1. orthorhombic CsCuO (110) deposited on orthorhombic Ag2O3 (110): ML-r2SCAN+rVV10 with HSE06 band edges valence band step from Ag2O3 to CsCuO 0.8 eV
2. Fm-3m TbN(100) on P31c Ge3N4(10-10): ML-r2SCAN+rVV10 with HSE06 band edges (remark: 4f levels left out) valence band step from Ge3N4 to TbN 1.3 eV
3. cubic InAs (110) deposited on orthorhombic Ba2ZnAs2 (110), coincidence cell 2: ML-r2SCAN+rVV10 with HSE06 band edges valence band step from Ba2ZnAs2 to InAs -0.5 eV
4. SiC (110) [F-43m] deposited on tetragonal MgSiAs2 (001), coincidence cell 2: ML-r2SCAN+rVV10 with HSE06 band edges valence band step from MgSiAs2 to SiC -0.9 eV
5. hexagonal CaP (10-10) deposited on tetragonal AlGaAs2 (100) [zincblende (110)]: ML-r2SCAN+rVV10 with HSE06 band edges valence band step from AlGaAs2 to CaP 0.3 eV
6. cubic CsAu (110) deposited on rhombohedral BaTiO3 (11-20): ML-r2SCAN+rVV10 with HSE06 band edges valence band step from BaTiO3 to CsAu 2.4 eV
7. R-3m RbHoO2(10-14) on Fm-3m ZrO2(110): ML-r2SCAN+rVV10 with HSE06 band edges (remark: 4f levels left out) valence band step from ZrO2 to RbHoO2 -0.4 eV
8. Pnma CaTiO3(010) on P42/mnm TiO2(100): ML-r2SCAN+rVV10 with HSE06 band edges valence band step from TiO2 to CaTiO3 -0.3 eV